Si₅Ge in I4/mmm, tetragonal was studied in ML-r2SCAN, where its ion-clamped dielectric constant (r²SCAN) equals 12.1.

Y3Gd5O12 in Ia-3d was studied in ML-HSE06, where its optical permittivity ε_opt equals 3.69.

Ba₃O₂Te in Cmcm, orthorhombic was studied in ML-HSE06, where its optical permittivity ε_opt equals 4.46.

CaLi₄P₂ in R3̄m, rhombohedral was studied in ML-r2SCAN, where its optical permittivity ε_opt equals 6.71.

C4H8O8V in Aea2 was studied in ML-PBEsol+U, where its optical permittivity ε_opt equals 2.70.

Within ML-HSEsol, CuAl3P2Te2 in P-4m2 is found to have an optical permittivity ε_opt of 7.69.

CoFe₅P₆O₂₄ in R3, rhombohedral was studied in ML-HSE06, where its optical permittivity ε_opt equals 3.59.

Within ML-r²SCAN+U, TiMgCu₂O₄ in C2/m, monoclinic is found to have an optical permittivity ε_opt of 5.94.

Within ML-r2SCAN, YK₂SbSe₂S₂ in R3̄m, rhombohedral is found to have an ion-clamped dielectric constant (r²SCAN) of 6.89.

Within ML-r2SCAN, TiHf₁₅O₃₂ in P1̄, triclinic is found to have an optical permittivity ε_opt of 4.71.

Within ML-r2SCAN, MoSr₄N₄ in P2₁/c, monoclinic is found to have an ion-clamped dielectric constant (r²SCAN) of 7.25.

La₂Si₂O₅Se₂ in I4/mmm, tetragonal was studied in ML-r2SCAN, where its optical permittivity ε_opt equals 4.34.